Properties predicted by machine learning for real and hypothetical materials.

[ML-r2SCAN] Y2MgRu5B2 (P4/mbm, No. 127): percentage of solar radiation absorbed by an opaque slab = 40.4 %
[ML-r2SCAN] La2Ge5As5 (Pmmm): percentage of solar radiation absorbed by an opaque slab = 42.7 %
[ML-r2SCAN] Os3Ga2Mn (Amm2, No. 38): percentage of solar radiation absorbed by an opaque slab = 41.8 %
[ML-r2SCAN] Os3Se2 (P-3m1): percentage of solar radiation absorbed by an opaque slab = 50.6 %
[ML-r2SCAN] La3Np2Sc4As3C3 (P4/mmm, No. 123): percentage of solar radiation absorbed by an opaque slab = 58.0 %
[ML-r2SCAN] CaPd3 (R-3m, No. 166): percentage of solar radiation absorbed by an opaque slab = 37.8 %
[ML-r2SCAN] In4Sn (C2/m, No. 12): percentage of solar radiation absorbed by an opaque slab = 11.3 %
[ML-r2SCAN] Zr3Si4Sb2 (C2, No. 5): percentage of solar radiation absorbed by an opaque slab = 45.2 %
[ML-r2SCAN] Fe8AgGe3Pd4 (I4/mmm, No. 139): percentage of solar radiation absorbed by an opaque slab = 37.7 %
[ML-r2SCAN] Zr5NbNi5Sn (R-3, No. 148): percentage of solar radiation absorbed by an opaque slab = 42.0 %
[ML-r2SCAN] BaZrIn2 (Fm-3m, No. 225): percentage of solar radiation absorbed by an opaque slab = 42.4 %
[ML-r2SCAN] RhPd7Cu4 (P-1, No. 2): percentage of solar radiation absorbed by an opaque slab = 28.9 %
[ML-r2SCAN] CaLaPtAu (Amm2, No. 38): percentage of solar radiation absorbed by an opaque slab = 45.5 %
[ML-r2SCAN] Sn5Pt4Zn4 (I4/m, No. 87): percentage of solar radiation absorbed by an opaque slab = 31.6 %
[ML-r2SCAN] V3SiMo4Pd16 (Pmmm, No. 47): percentage of solar radiation absorbed by an opaque slab = 35.0 %
[ML-r2SCAN] Ca4Cu (Fdd2): percentage of solar radiation absorbed by an opaque slab = 24.8 %
[ML-r²SCAN+rVV10] Sr21Zr7AgSb36 (Fmmm): percentage of solar radiation absorbed by an opaque slab = 54.6 %
[ML-r2SCAN] Ba3La6ScZn2Pd24 (R3m): percentage of solar radiation absorbed by an opaque slab = 45.8 %
[ML-r2SCAN] BaLaDyAl3Zn2 (Pm-3m, No. 221): percentage of solar radiation absorbed by an opaque slab = 41.6 %
[ML-r2SCAN] SnCaPd (Pnma, No. 62): percentage of solar radiation absorbed by an opaque slab = 44.4 %
[ML-r2SCAN] LaRh2RuAl4 (R-3m): percentage of solar radiation absorbed by an opaque slab = 46.5 %
[ML-r2SCAN] Zr6CuSb2 (P-62m, No. 189): percentage of solar radiation absorbed by an opaque slab = 46.3 %
[ML-r2SCAN] Ca4Cu5Sn3 (Cm): percentage of solar radiation absorbed by an opaque slab = 43.6 %
[ML-r2SCAN] Be11AlGe (Immm): percentage of solar radiation absorbed by an opaque slab = 31.7 %